Surrogate-model predictions

a Gd$_2$BiO$_2$(103) [I4/mmm]/HfRu(100) [Pm-3m] stack was studied in surrogate r2SCAN+rVV10, where its ideal work of separation equals 2.84 J/m2.